Task: estimate the ML-r2SCAN+rVV10 shifted to the HSE06 gap result for S$_{4}$Se$_{2}$W$_{3}$ [P$\bar{6}$m2, No. 187].
Answer: refractive index n$_{c}$ at 589 nm 2.99

Q: What does ML-r2SCAN shifted to the HSE06 gap give for CCsN$_{6}$O$_{2}$ [P2$_{1}$/c, No. 14]?
A: The predicted absorption onset energy minus bandgap is 0.007 eV.

Q: What does ML-r²SCAN give for SrPd4In8 [I4/mmm]?
A: The spectral reflectance R(λ) at 633 nm is 64.7 %.

Task: estimate the ML-r2SCAN+rVV10 result for Ba$_{15}$ReTe$_{16}$ [R3m, No. 160].
Answer: cell volume per atom 42.1 A^3/atom

Q: What does ML-r²SCAN give for K$_{2}$O [P4$_{2}$/mnm, No. 136] (evaluated at temperature T = 300 K)?
A: The percentage of lattice thermal conductivity from wave-like tunnelling is 9.4.

Q: What does ML-r²SCAN give for MgRh6Ga5 [Fmmm]?
A: The elastic constant C$_{12}$ is 131 GPa.

Q: What does ML-r²SCAN give for AgAl4 [R-3m]?
A: The Debye temperature θ$_{D}$ is 402 K.

Q: What does ML-r2SCAN+rVV10 give for amorphous In$_{0.59}$Si$_{0.25}$Al$_{0.16}$O$_{1.63}$ (remark: a learned potential made the glass)?
A: The average cation coordination is 5.02.